Surrogate-model predictions

1. bixbyite In2O3 (Ia-3), Be on In's site next to interstitial Co: ML-predicted HSE06 (remark: shallow levels aren't counted) charge-state transition level (2+/+) referenced to the VBM 1.27 eV
2. diamond (C), $\mathrm{P_{C}}$–$\mathrm{Cu_{i}}$ pair: estimated HSE06 (remark: shallow levels aren't counted) charge-state transition level (0/-) referenced to the VBM 5.15 eV